Approximate values from a learned model for materials that may not exist.

With ML-r²SCAN with HSE06's shift, we obtain for amorphous Si0.79Zr0.21O1.479N0.347 (remark: a learned potential made the glass; this method failed a lab check) a refractive index at 633 nm of 1.725.

With ML-r²SCAN with HSE06's shift, we obtain for amorphous 72.6GeO2–13.7Ta2O5–5.4La2O3–8.3PbO (mol%) (remark: a learned potential made the glass; this method failed a lab check) a refractive index at 633 nm of 1.861.

Calculations on amorphous 69.2ZnO–20.9MgO–9.9Al2O3 (mol%) with ML-r²SCAN with HSE06's shift (remark: a learned potential made the glass; this method failed a lab check) yield a refractive index at 633 nm of 1.873.

With ML-r²SCAN with HSE06's shift, we obtain for amorphous 69Nb2O5–23HfO2–8La2O3 (mol%) (remark: a learned potential made the glass; this method failed a lab check) a refractive index at 633 nm of 2.127.

With ML-r²SCAN with HSE06's shift, we obtain for amorphous 45.8MgO–11.7In2O3–22.3WO3–20.1TeO2 (mol%) (remark: a learned potential made the glass; this method failed a lab check) a refractive index at 633 nm of 1.954.

Calculations on amorphous In56Ge41Zr3 oxide with ML-r²SCAN with HSE06's shift (remark: a learned potential made the glass; this method failed a lab check) yield a refractive index at 633 nm of 1.971.

Calculations on amorphous H61Cu10N19Co10 (density 2.376 g/cm³) with ML-r²SCAN with HSE06's shift (remark: a learned potential made the glass; this method failed a lab check) yield a refractive index at 633 nm of 2.464.

With ML-r²SCAN with HSE06's shift, we obtain for amorphous 63.9SiO2–24.5Ta2O5–9.5Li2O–2B2O3 (mol%) (remark: a learned potential made the glass; this method failed a lab check) a refractive index at 633 nm of 1.735.

Calculations on amorphous Hf35B33Si32 oxynitride with 14% N with ML-r²SCAN with HSE06's shift (remark: a learned potential made the glass; this method failed a lab check) yield a refractive index at 633 nm of 1.798.

Calculations on amorphous 43.9In2O3–48.5SnO2–7.6Ga2O3 (mol%) with ML-r²SCAN with HSE06's shift (remark: a learned potential made the glass; this method failed a lab check) yield a refractive index at 633 nm of 2.097.

With ML-r²SCAN with HSE06's shift, we obtain for amorphous 58.8ZrO2–17.6Bi2O3–23.5HfO2 (mol%) (remark: a learned potential made the glass; this method failed a lab check) a refractive index at 633 nm of 2.262.

With ML-r²SCAN with HSE06's shift, we obtain for amorphous 51.6HfO2–38.5SiO2–9.9Al2O3 (mol%) (remark: a learned potential made the glass; this method failed a lab check) a refractive index at 633 nm of 1.805.